Rough figures, taken from calculations and perturbed at random.

Here the Arrhenius activation energy for diffusion for Ag migration by the vacancy mechanism in Nb (Im-3m, bcc, on Nb's site, paired with a vacancy of Nb) is given by approximate r²SCAN as about 3.39 eV.
Note that the approximate HSE06 complex binding energy (neutral defects, positive if bound) for the vacancy–Si complex (Vac<sub>Ge</sub>–Si<sub>Ge</sub>) in diamond-cubic germanium is -0.2 eV.
The approximate r2SCAN+rVV10 with HSE06 band edges number for the conduction-band edge of In<sub>2</sub>Se<sub>3</sub>-oct above that of HfNCl of 1L-In2Se3-oct/1L-HfNCl is -1.31 eV.
At the approximate r²SCAN level, the unrelaxed work of adhesion for the ZrO<sub>2</sub>–crystalline Ti interface, interfacial oxygen 7 nm⁻² (remark: a learned potential made the glass) is 3.3 J/m².
